Surrogate-model predictions

Within ML-estimated HSE06, S replacing a C atom next to Zn substituting for C in C (Fd-3m) is found to have a binding energy (attraction positive) for S_C(+1) + Zn_C(-2) → S_C–Zn_C(-1) of 3.3 eV. Within ML-predicted HSE06, interstitial S with charge +2 in GaN (wurtzite) is found to have a migration barrier of 1.4 eV. The K_Si substitutional defect paired with Bi on the Si sublattice at nearest-neighbour distance in Si-I was studied in ML-HSE06, where its binding energy in the neutral charge state equals 1.6 eV. Within ML-predicted r2SCAN, diffusing Fe interstitials in charge state +1 in Ga2O3 (C2/m) (β-phase) is found to have a long-range migration barrier of 0.17 eV. A titanium atom occupying an aluminum site beside silicon at an aluminum site in θ-Al2O3 was studied in ML-HSE06 (remark: shallow levels aren't counted), where its -1/-2 level relative to the VBM equals 6.51 eV. A vacant O site directly beside the Cl-on-N substitution in orthorhombic Si2N2O was studied in ML-estimated HSE06 (remark: shallow levels aren't counted), where its +4/+2 level relative to the VBM equals 0.16 eV. Zn atom at an interstitial site [+3] in TiO2 (anatase) was studied in surrogate r2SCAN, where its migration enthalpy equals 0.96 eV. The Mn-on-Zr substitution and one Sb atom in place of a host Zr atom side by side in HfZrO4 (Pc) (an ordered alloy) was studied in ML-predicted HSE06 (remark: shallow levels aren't counted), where its +2/+1 level, VBM-referenced equals 0.97 eV.